Estimates, from a fitted model

For each compound: ML-estimated temperature of fusion [kelvin]; ML-estimated Debye temperature Θ_D [K]
cesium zinc trifluoride | 991, 270
cubic Cl₆K₃La (space group No. 225) | 971, 190
RbBaF₃ | 1299, 240
Sr2TlScF10 | 1101, 320
SiW₂ | 2520, 400
C₅Pd₄ | 1255, 330
KErBe₂Zn₃Te₇ | 1265, 190
TcCuS4 (space group I41/a) | 1086, 320
BaHf₂Al₄S₁₁ | 1531, 290
Cs₁₁Pr₃I₁₈Cl₂ | 950, 110
Bi2Rh3O2 | 1320, 220
NaAg₂Br₃ | 649, 150
VHf₅ | 1840, 200
Nb5Pd4Sn4 | 1586, 270
Cd₀.₈₆Sr₀.₁₄F₂ | 1262, 310
CsYbO2 | 1961, 270